The following values are all machine-learning estimates of the named functional's results, rather than calculations or measurements. Some random noise has been added.

The estimated r2SCAN relaxed work of adhesion for W2C(111) (ζ-Fe2N structure) covered first with Zr at 0.62 monolayer coverage and then with Au(111) (remark: not checked against measurements) is 3.42 J/m².
Method: estimated HSE06; property: neutral binding energy (referenced to the two isolated neutral defects, positive if pairing is favoured); structure: H on the O sublattice with interstitial Na as its nearest neighbour in crystalline InGaZnO4, with Ga and Zn ordered in rows; value: 1.24 eV.
Estimated HSE06 | Cl on the N sublattice next to Mo substituting for Al in wurtzite AlN | pair dissociation energy (energy needed to split the neutral pair into isolated neutral defects) | about 0.5 eV
Question: For a pair of adjacent defects in In0.5Ga0.5As, with In and Ga in alternate (001) planes (the real alloy is mostly random) comprising the Cr interstitial and substitutional Ti on the Ga site, what is the neutral-state binding energy in estimated HSE06? Answer: 1.2 eV.
Turning to a pair of adjacent defects in Si3N4 (P63/m) comprising Mg at a site normally held by Si and one B atom in place of a host Si atom, the estimated HSE06 binding energy (energy released when two neutral defects form a neutral pair) amounts to 0.9 eV.
For a system consisting of InP containing a vacancy on the In sublattice and the Bi-on-In substitution as nearest neighbours, the estimated HSE06 neutral-pair binding energy (positive when the pair is more stable than its separate neutral parts) is 1.3 eV.
The estimated HSE06 result for the pair binding energy of a single Ag atom replacing Si directly beside Pd on a host lattice site in Si (Fd-3m) (remark: all defects neutral) is 0.6 eV.
